Rough figures, taken from calculations and perturbed at random

Hf0.5Zr0.5O2 in hafnia's polar orthorhombic form, with Hf and Zr in alternate (001) planes, La_Zr-Sr_Hf complex by approximate HSE06 (remark: the host may rearrange around La_Zr–Sr_Hf(+2); the host may rearrange around Sr_Hf(+2)) -> binding energy (positive if they attract) (La_Zr(0) + Sr_Hf(+2) → La_Zr–Sr_Hf(+2)) -0.05 eV
alpha-Al2O3 [R-3c], C at a site normally held by O and substitutional F on the O site side by side by approximate HSE06 (remark: C_O–F_O(-1) has rearranged away from the named sites) -> complex binding energy, C_O(-2) + F_O(+1) → C_O–F_O(-1) 1.74 eV
4H-SiC, Be on Si's site next to Sc on Si's site by approximate HSE06 (remark: Be_Si–Sc_Si can rearrange into a lower defect) -> -1/-2 charge-state transition energy above the VBM 1.69 eV
wurtzite ZnO, S at an O site paired with Si replacing a Zn atom by approximate HSE06 -> fixed-charge binding energy for S_O(0) + Si_Zn(+2) → S_O–Si_Zn(+2) -0.53 eV